ML estimates for materials that may not exist (not simulated directly)

Within ML-r²SCAN with HSE06 band edges, Zr_Ca in CaSn(BO3)2 (space group R-3) (remark: further charges may be stable) is found to have a (0/-) defect level above the top of the valence band of 5.42 eV.

Cr_Ga in BaInGaF6 (space group P3m1) was studied in ML-r²SCAN with HSE06 band edges (remark: further charges may be stable), where its (0/-) defect level above the top of the valence band equals 3.50 eV.

Within ML-DFT-HSE06, N_As in BeSnAs2 (space group I-42d) (remark: further charges may be stable) is found to have a (0/-) defect level above the top of the valence band of 1.10 eV.

F_O in lanthanum yttrium oxide (space group Pnma) was studied in ML-r²SCAN with HSE06 band edges (remark: further charges may be stable), where its (0/-) defect level above the top of the valence band equals 5.51 eV.

F_O in Ge3O4 (space group P4_2/mbc) was studied in ML-DFT-HSE06 (remark: further charges may be stable), where its (0/-) defect level above the top of the valence band equals 2.41 eV.

Within ML-r²SCAN+rVV10 with HSE06 band edges, N_S in Ag3NbSe2S2 (space group Cmm2) (remark: further charges may be stable) is found to have a (0/-) defect level above the top of the valence band of 0.59 eV.

Ni_Sb in SrSb2O4 (space group P4_2/mnm) was studied in ML-r²SCAN+rVV10 with HSE06 band edges (remark: further charges may be stable), where its (0/-) defect level above the top of the valence band equals 1.64 eV.

Within ML-DD-RSH-CAM, V_S in Zn2TeS (space group P-4m2) (remark: further charges may be stable) is found to have a (0/-) defect level above the top of the valence band of 1.83 eV.

Within ML-DD-RSH-CAM, V_As in gallium(III) arsenide (space group F-43m) (remark: further charges may be stable) is found to have a (0/-) defect level above the top of the valence band of 1.11 eV.

Within ML-DD-RSH-CAM, Sc_Zn in Sr2ZnN2 (space group I4/mmm) (remark: further charges may be stable) is found to have a (0/-) defect level above the top of the valence band of 1.96 eV.

N_S in NaLaGa4S8 (space group Fddd) was studied in ML-r²SCAN with HSE06 band edges (remark: further charges may be stable), where its (0/-) defect level above the top of the valence band equals 0.98 eV.

Within ML-DFT-HSE06, V_F in antimony(III) oxyfluoride (space group R-3m) (remark: further charges may be stable) is found to have a (0/-) defect level above the top of the valence band of 2.99 eV.

Within ML-r²SCAN with HSE06 band edges, Li_Sr in Cs3Sr2UTe6 (space group C2/m) (remark: further charges may be stable) is found to have a (0/-) defect level above the top of the valence band of 0.54 eV.

Within ML-DFT-HSE06, V_Zn in Zn5Cd15TeSe16S3 (space group P6_3mc) (remark: further charges may be stable) is found to have a (0/-) defect level above the top of the valence band of 0.63 eV.

Within ML-DD-RSH-CAM, In_Y in Y2Hf2O5Se2 (space group I4/mmm) (remark: further charges may be stable) is found to have a (0/-) defect level above the top of the valence band of 1.90 eV.

Within ML-DFT-HSE06, N on Te's site in CuGa3As2Te2 (space group P-4m2) (remark: further charges may be stable) is found to have a (0/-) defect level above the top of the valence band of 0.05 eV.

Within ML-r²SCAN with HSE06 band edges, N_S in stannite copper zinc tin sulfide (remark: further charges may be stable) is found to have a (0/-) defect level above the top of the valence band of 0.43 eV.

Within ML-DD-RSH-CAM, V_Cu in Ba2LiTa2CuSe8 (space group P2_1/m) (remark: further charges may be stable) is found to have a (0/-) defect level above the top of the valence band of 0.32 eV.

Within ML-r²SCAN+rVV10 with HSE06 band edges, Li on Ba's site in BaLi2SnS4 (space group I222) (remark: further charges may be stable) is found to have a (0/-) defect level above the top of the valence band of 0.65 eV.

Li_Be in BeCdSn2As4 (space group I-4) was studied in ML-r²SCAN+rVV10 with HSE06 band edges (remark: further charges may be stable), where its (0/-) defect level above the top of the valence band equals 0.02 eV.

N_S in silicon disulfide (space group P2_1/c) was studied in ML-r²SCAN with HSE06 band edges (remark: further charges may be stable), where its (0/-) defect level above the top of the valence band equals 1.30 eV.

Mg_Ga in GaAlAs2 (space group P-4m2) was studied in ML-DD-RSH-CAM (remark: further charges may be stable), where its (0/-) defect level above the top of the valence band equals 0.01 eV.

Within ML-r²SCAN with HSE06 band edges, N_O in indium(III) phosphate (space group Cmcm) (remark: further charges may be stable) is found to have a (0/-) defect level above the top of the valence band of 2.31 eV.

Within ML-r²SCAN with HSE06 band edges, W on Ta's site in AlTaO4 (space group Pbcn) (remark: further charges may be stable) is found to have a (0/-) defect level above the top of the valence band of 4.05 eV.

Zr_La in LaBiCu2O2Se2 (space group P4mm) was studied in ML-r²SCAN with HSE06 band edges (remark: further charges may be stable), where its (0/-) defect level above the top of the valence band equals 1.14 eV.

Within ML-r²SCAN+rVV10 with HSE06 band edges, Se vacancy in PbSe2O5 (space group C2/c) (remark: further charges may be stable) is found to have a (0/-) defect level above the top of the valence band of 1.57 eV.

Li_Mg in Mg3BaO4 (space group Cmmm) was studied in ML-r²SCAN with HSE06 band edges (remark: further charges may be stable), where its (0/-) defect level above the top of the valence band equals 0.88 eV.

Within ML-DD-RSH-CAM, V_H in Sr4CdCuH8F4 (space group P-1) (remark: further charges may be stable) is found to have a (0/-) defect level above the top of the valence band of 3.61 eV.

Within ML-r²SCAN with HSE06 band edges, Mg_Tm in Tm6UTe12 (space group R-3) (remark: further charges may be stable; 4f levels left out) is found to have a (0/-) defect level above the top of the valence band of 0.16 eV.

Within ML-r²SCAN with HSE06 band edges, C_N in Li8N2Se (space group I4_1md) (remark: further charges may be stable) is found to have a (0/-) defect level above the top of the valence band of 2.10 eV.

V_Na in LiNaLaNbO5 (space group P4/nmm) was studied in ML-r²SCAN with HSE06 band edges (remark: further charges may be stable), where its (0/-) defect level above the top of the valence band equals 1.16 eV.

Na on Zn's site in ZnSiAs2 (space group I212121) was studied in ML-DD-RSH-CAM (remark: further charges may be stable), where its (0/-) defect level above the top of the valence band equals 0.03 eV.